formula; method; interface dipole [eV]
cubic Rb2O (100)/cubic ZnFe2O4 (110) interface; ML-r2SCAN+rVV10; -3.95
orthorhombic Ba5Sb4 (100)/cubic PbS (100) interface, fit 2; ML-r2SCAN+rVV10; 0.33
orthorhombic GdScO3 (100)/cubic SiGe (110) interface; ML-r2SCAN+rVV10; -1.95
cubic Ca4Al6O13 (100)/cubic K2Pt (110) interface; ML-r2SCAN+rVV10; -0.04